Compound; Theory; Result
Ge1−xSnx (x = 0.0625)/InAs heterostructure, pseudomorphic on GaP0.9375Sb0.0625(001); ML-HSE06+SOC; predicted bandgap of Ge0.9375Sn0.0625 0.487 eV
AlAs0.5P0.25Sb0.25/Al0.875Ga0.125As0.625P0.375 heterostructure, pseudomorphic on GaAs0.4375P0.5625(001); ML-HSE06+SOC; predicted bandgap of AlAs0.5P0.25Sb0.25 1.27 eV
Si1−xGex (x = 0.71875)/Si1−xGex (x = 0.53125) heterostructure, pseudomorphic on In0.9375Ga0.0625P(001); ML-HSE06+SOC; predicted bandgap of Si0.28125Ge0.71875 0.460 eV
GaAs1−xPx (x = 0.5)/InxGa1−xP (x = 0.8125) heterostructure, pseudomorphic on InP(001); ML-HSE06+SOC; predicted bandgap of GaAs0.5P0.5 0.85 eV
InAs/ZnxMg1−xSe (x = 0.9375) heterostructure, pseudomorphic on AlAs0.6875P0.3125(001); ML-HSE06+SOC; predicted bandgap of InAs 0.346 eV
In0.1875Al0.125Ga0.6875Sb/AlSb heterostructure, pseudomorphic on GaSb(001); ML-HSE06+SOC; predicted bandgap of In0.1875Al0.125Ga0.6875Sb 0.62 eV
InSb/Al0.5625Ga0.4375As0.125P0.875 heterostructure, pseudomorphic on GaP0.5Sb0.5(001); ML-HSE06+SOC; predicted bandgap of InSb 0.096 eV
MgS1−xTex (x = 0.0625)/ZnSe1−xTex (x = 0.1875) heterostructure, pseudomorphic on InP(001); ML-HSE06+SOC; predicted bandgap of MgS0.9375Te0.0625 3.50 eV
InAs1−xPx (x = 0.375)/GaAs1−xSbx (x = 0.6875) heterostructure, pseudomorphic on AlSb(001); ML-HSE06+SOC; predicted bandgap of InAs0.625P0.375 0.395 eV
GaSb/In0.75Al0.25As0.5625Sb0.4375 heterostructure, pseudomorphic on Ge(110); ML-HSE06+SOC; predicted bandgap of GaSb 0.349 eV
Hg0.5Zn0.5S0.625Te0.375/Zn0.375Cd0.25Mg0.375Se0.9375Te0.0625 heterostructure, pseudomorphic on InP(001); ML-HSE06+SOC; predicted bandgap of Hg0.5Zn0.5S0.625Te0.375 0.86 eV
Hg0.25Mg0.75S0.6875Te0.3125/In0.3125Al0.4375Ga0.25As heterostructure, pseudomorphic on InAs(001); ML-HSE06+SOC; predicted bandgap of Hg0.25Mg0.75S0.6875Te0.3125 1.74 eV
InAs0.9375Sb0.0625/In0.9375Ga0.0625P on AlSb(001); ML-HSE06+SOC; predicted bandgap of InAs0.9375Sb0.0625 0.150 eV
Ge/AlP heterostructure, pseudomorphic on InP(001); ML-HSE06+SOC; predicted bandgap of Ge 0.323 eV
InAs/In0.6875Ga0.3125As0.4375Sb0.5625 heterostructure, pseudomorphic on In0.81Al0.19As(001); ML-HSE06+SOC; predicted bandgap of InAs 0.319 eV
In0.4375Al0.5625As0.25Sb0.75/Al0.125In0.875As0.3125Sb0.6875 heterostructure, pseudomorphic on GaSb(001); ML-HSE06+SOC; predicted bandgap of In0.4375Al0.5625As0.25Sb0.75 1.09 eV
AlAs1−xSbx (x = 0.125)/In0.3125Ga0.6875As0.0625P0.9375 heterostructure, pseudomorphic on GaAs(001); ML-HSE06+SOC; predicted bandgap of AlAs0.875Sb0.125 1.62 eV
GaAs/In0.375Al0.625As0.6875P0.3125 heterostructure, pseudomorphic on GaAs(001); ML-HSE06+SOC; predicted bandgap of GaAs 1.29 eV
Al0.5Ga0.5As0.3125P0.6875/GaAs1−xPx (x = 0.8125) heterostructure, pseudomorphic on GaAs(001); ML-HSE06+SOC; predicted bandgap of Al0.5Ga0.5As0.3125P0.6875 1.82 eV
InN/AlxGa1−xN (x = 0.6875) heterostructure, pseudomorphic on GaN(0001); ML-HSE06+SOC; predicted bandgap of InN 0.63 eV
AlxGa1−xSb (x = 0.1875)/InxGa1−xSb (x = 0.125) heterostructure, pseudomorphic on GaSb(001); ML-HSE06+SOC; predicted bandgap of Al0.1875Ga0.8125Sb 0.80 eV
Cd0.8125Mg0.1875Se/Zn0.3125Cd0.6875Se on InP0.5625Sb0.4375(001); ML-HSE06+SOC; predicted bandgap of Cd0.8125Mg0.1875Se 1.64 eV
InxGa1−xAs (x = 0.6875)/Al0.6875Ga0.3125As0.1875Sb0.8125 heterostructure, pseudomorphic on In0.25Al0.75As(001); ML-HSE06+SOC; predicted bandgap of In0.6875Ga0.3125As 0.501 eV
InxAl1−xSb (x = 0.9375)/In0.6875Al0.3125As0.8125Sb0.1875 heterostructure, pseudomorphic on InSb(110); ML-HSE06+SOC; predicted bandgap of In0.9375Al0.0625Sb 0.136 eV